TiN(001) deposited on Sc$_{2}$O$_{3}$(110)
functional: ML-r2SCAN+rVV10 with HSE06 band edges
electron barrier: 1.50 eV

Rh(001) deposited on ZnO(10$\bar{1}$0)
functional: ML-r2SCAN+rVV10 with HSE06 band edges
electron barrier: 0.44 eV

Cu(001) deposited on Li$_{2}$O(110)
functional: ML-r2SCAN+rVV10 with HSE06 band edges
electron barrier: 3.50 eV

Co(0001) on SnO2(100) (rutile structure)
functional: ML-r2SCAN+rVV10 with HSE06 band edges
electron barrier: -0.24 eV

CuPd(110) deposited on LiCl(110)
functional: ML-r2SCAN+rVV10 with HSE06 band edges
electron barrier: 4.09 eV

Ir(001) deposited on CaO(001)
functional: ML-r2SCAN+rVV10 with HSE06 band edges
electron barrier: 2.95 eV

CuZn(110) on ZrO2(001) (baddeleyite structure)
functional: ML-r2SCAN+rVV10 with HSE06 band edges
electron barrier: 1.20 eV

Pd(111) on Nb2O5(100) (B-type pentoxide structure)
functional: ML-r2SCAN+rVV10 with HSE06 band edges
electron barrier: 0.64 eV

NiAl(110) deposited on CdF$_{2}$(110)
functional: ML-r2SCAN+rVV10 with HSE06 band edges
electron barrier: 0.13 eV

NiAl(110) deposited on ZrSiO$_{4}$(100)
functional: ML-r2SCAN+rVV10 with HSE06 band edges
electron barrier: 1.85 eV

Pd(111) deposited on baddeleyite-type HfO$_{2}$(111)
functional: ML-r2SCAN+rVV10 with HSE06 band edges
electron barrier: 2.46 eV

Ba(110) deposited on CaTiO$_{3}$(001)
functional: ML-r2SCAN+rVV10 with HSE06 band edges
electron barrier: -0.03 eV

CoAl(110) deposited on MgO(001)
functional: ML-r2SCAN+rVV10 with HSE06 band edges
electron barrier: 3.88 eV

K(110) on CaO(110) (rock salt structure)
functional: ML-r2SCAN+rVV10 with HSE06 band edges
electron barrier: 1.47 eV

Ni(001) deposited on V$_{2}$O$_{5}$(001)
functional: ML-r2SCAN+rVV10 with HSE06 band edges
electron barrier: 0.47 eV

Fe(110) deposited on zinc blende-type BN(110)
functional: ML-r2SCAN+rVV10 with HSE06 band edges
electron barrier: 3.08 eV